Learned estimates of DFT results for real and hypothetical materials.

formula & functional & remark & result \\
\hline
a-Sc$_{0.8}$Ta$_{0.2}$O$_{1.7}$ deposited on 4H-SiC & ML-r²SCAN with hybrid band edges & a learned potential made the glass; this method failed a lab check & CBO (Sc$_{0.8}$Ta$_{0.2}$O$_{1.7}$ − 4H-SiC) 0.5 eV \\
a-Hf$_{0.9}$Mg$_{0.1}$O$_{1.9}$ deposited on ML MoS$_2$ & ML-r²SCAN with hybrid band edges & a learned potential made the glass; this method failed a lab check & CBO (Hf$_{0.9}$Mg$_{0.1}$O$_{1.9}$ − MoS$_2$) 2.5 eV \\
a-Ge$_2$Sm$_2$O$_7$ deposited on GaN & ML-r²SCAN with hybrid band edges & a learned potential made the glass; this method failed a lab check; 4f levels left out & CBO (Ge$_2$Sm$_2$O$_7$ − GaN) 1.4 eV \\
a-In$_2$Ba$_2$O$_5$ deposited on GaN & ML-r²SCAN with hybrid band edges & a learned potential made the glass; this method failed a lab check & CBO (In$_2$Ba$_2$O$_5$ − GaN) -0.2 eV \\
a-Tm$_{0.9}$Hf$_{0.1}$O$_{1.55}$ deposited on GaN & ML-r²SCAN with hybrid band edges & a learned potential made the glass; this method failed a lab check; 4f levels left out & CBO (Tm$_{0.9}$Hf$_{0.1}$O$_{1.55}$ − GaN) 1.4 eV \\
a-Al$_{0.7}$Ga$_{0.3}$O$_{1.5}$ deposited on Ga$_2$AsP & ML-r²SCAN with hybrid band edges & a learned potential made the glass; this method failed a lab check & CBO (Al$_{0.7}$Ga$_{0.3}$O$_{1.5}$ − Ga$_2$AsP) 0.9 eV \\
a-Ta$_{0.8}$B$_{0.2}$O$_{2.3}$ deposited on SiGe$_3$ & ML-r²SCAN with hybrid band edges & a learned potential made the glass; this method failed a lab check & CBO (Ta$_{0.8}$B$_{0.2}$O$_{2.3}$ − SiGe$_3$) 1.2 eV \\
a-Ge$_{0.7}$Tb$_{0.3}$O$_{1.85}$ deposited on GaN & ML-r²SCAN with hybrid band edges & a learned potential made the glass; this method failed a lab check; 4f levels left out & CBO (Ge$_{0.7}$Tb$_{0.3}$O$_{1.85}$ − GaN) 1.2 eV \\
a-Ta$_{0.6}$Sc$_{0.4}$O$_{2.1}$ deposited on ML MoS$_2$ & ML-r²SCAN with hybrid band edges & a learned potential made the glass; this method failed a lab check & CBO (Ta$_{0.6}$Sc$_{0.4}$O$_{2.1}$ − MoS$_2$) 1.6 eV \\
amorphous Hf0.7N0.3O2.15 on 3C-SiC & ML-r²SCAN with hybrid band edges & a learned potential made the glass; this method failed a lab check & CBO (Hf$_{0.7}$N$_{0.3}$O$_{2.15}$ − 3C-SiC) 1.7 eV \\
a-Y$_2$O$_3$ deposited on Ga$_2$AsP & ML-r²SCAN with hybrid band edges & a learned potential made the glass; this method failed a lab check & CBO (Y$_2$O$_3$ − Ga$_2$AsP) 1.3 eV \\
a-Ta$_{0.9}$Al$_{0.1}$O$_{2.4}$ deposited on ML WSe$_2$ & ML-r²SCAN with hybrid band edges & a learned potential made the glass; this method failed a lab check & CBO (Ta$_{0.9}$Al$_{0.1}$O$_{2.4}$ − WSe$_2$) 0.3 eV \\
a-Si$_{0.6}$Tb$_{0.4}$O$_{1.8}$ deposited on Si & ML-r²SCAN with hybrid band edges & a learned potential made the glass; this method failed a lab check; 4f levels left out & CBO (Si$_{0.6}$Tb$_{0.4}$O$_{1.8}$ − Si) 2.2 eV \\
a-Ru$_{0.9}$Al$_{0.1}$O$_{1.95}$ deposited on GaN & ML-r²SCAN with hybrid band edges & a learned potential made the glass; this method failed a lab check & CBO (Ru$_{0.9}$Al$_{0.1}$O$_{1.95}$ − GaN) 0.4 eV \\
a-Pr$_2$Zr$_2$O$_7$ deposited on GaN & ML-r²SCAN with hybrid band edges & a learned potential made the glass; this method failed a lab check; 4f levels left out & CBO (Pr$_2$Zr$_2$O$_7$ − GaN) 1.6 eV \\
a-Si$_{0.6}$Zr$_{0.4}$O$_2$ deposited on In$_2$AsP & ML-r²SCAN with hybrid band edges & a learned potential made the glass; this method failed a lab check & CBO (Si$_{0.6}$Zr$_{0.4}$O$_2$ − In$_2$AsP) 3.7 eV \\
amorphous Ga2Hf2O7 on SiGe & ML-r²SCAN with hybrid band edges & a learned potential made the glass; this method failed a lab check & CBO (Ga$_2$Hf$_2$O$_7$ − SiGe) 1.1 eV \\
a-La$_{0.6}$Zn$_{0.4}$O$_{1.3}$ deposited on Si$_3$Ge & ML-r²SCAN with hybrid band edges & a learned potential made the glass; this method failed a lab check & CBO (La$_{0.6}$Zn$_{0.4}$O$_{1.3}$ − Si$_3$Ge) 1.4 eV \\
a-MgO$_{0.73}$N$_{0.18}$ deposited on GaN & ML-r²SCAN with hybrid band edges & a learned potential made the glass; this method failed a lab check & CBO (Mg$_1$O$_{0.73}$N$_{0.18}$ − GaN) 0.1 eV \\
amorphous Al0.6Sc0.4O1.5 on 4H-SiC & ML-r²SCAN with hybrid band edges & a learned potential made the glass; this method failed a lab check & CBO (Al$_{0.6}$Sc$_{0.4}$O$_{1.5}$ − 4H-SiC) 1.1 eV \\
a-B$_{0.7}$Si$_{0.3}$ON$_{0.43}$ deposited on GaAs & ML-r²SCAN with hybrid band edges & a learned potential made the glass; this method failed a lab check & CBO (B$_{0.7}$Si$_{0.3}$O$_1$N$_{0.43}$ − GaAs) 3.9 eV \\
amorphous B0.7Ho0.3O0.91N0.39 on GaN & ML-r²SCAN with hybrid band edges & a learned potential made the glass; this method failed a lab check; 4f levels left out & CBO (B$_{0.7}$Ho$_{0.3}$O$_{0.91}$N$_{0.39}$ − GaN) 2.9 eV \\
a-ErScO$_3$ deposited on GaN & ML-r²SCAN with hybrid band edges & a learned potential made the glass; this method failed a lab check; 4f levels left out & CBO (ErScO$_3$ − GaN) 1.5 eV \\
a-Y$_{0.7}$P$_{0.3}$O$_{1.8}$ deposited on ML WS$_2$ & ML-r²SCAN with hybrid band edges & a learned potential made the glass; this method failed a lab check & CBO (Y$_{0.7}$P$_{0.3}$O$_{1.8}$ − WS$_2$) 3.1 eV \\
amorphous N2O3 on 4H-SiC & ML-r²SCAN with hybrid band edges & a learned potential made the glass; this method failed a lab check & CBO (N$_2$O$_3$ − 4H-SiC) 2.1 eV \\
a-Lu$_{0.6}$P$_{0.4}$O$_{1.9}$ deposited on GaN & ML-r²SCAN with hybrid band edges & a learned potential made the glass; this method failed a lab check & CBO (Lu$_{0.6}$P$_{0.4}$O$_{1.9}$ − GaN) 3.1 eV \\
a-MgZrS$_3$ deposited on GaN & ML-r²SCAN with hybrid band edges & a learned potential made the glass; this method failed a lab check & CBO (MgZrS$_3$ − GaN) 0.8 eV \\
amorphous Pr0.6Hf0.4O1.67N0.42 on InGaAs2 & ML-r²SCAN with hybrid band edges & a learned potential made the glass; this method failed a lab check; 4f levels left out & CBO (Pr$_{0.6}$Hf$_{0.4}$O$_{1.67}$N$_{0.42}$ − InGaAs$_2$) 2.5 eV \\
a-Sm$_{0.5}$Si$_{0.5}$N$_{1.17}$ deposited on GaN & ML-r²SCAN with hybrid band edges & a learned potential made the glass; this method failed a lab check; 4f levels left out & CBO (Sm$_{0.5}$Si$_{0.5}$N$_{1.17}$ − GaN) 0.9 eV \\
amorphous Si2Ta2O9 on InGaAs2 & ML-r²SCAN with hybrid band edges & a learned potential made the glass; this method failed a lab check & CBO (Si$_2$Ta$_2$O$_9$ − InGaAs$_2$) 2.5 eV \\
a-Ti$_{0.6}$Hf$_{0.4}$O$_{1.45}$N$_{0.36}$ deposited on ML MoTe$_2$ & ML-r²SCAN with hybrid band edges & a learned potential made the glass; this method failed a lab check & CBO (Ti$_{0.6}$Hf$_{0.4}$O$_{1.45}$N$_{0.36}$ − MoTe$_2$) 0.3 eV \\
a-Ti$_2$Zr$_2$O$_7$ deposited on GaN & ML-r²SCAN with hybrid band edges & a learned potential made the glass; this method failed a lab check & CBO (Ti$_2$Zr$_2$O$_7$ − GaN) 0.8 eV \\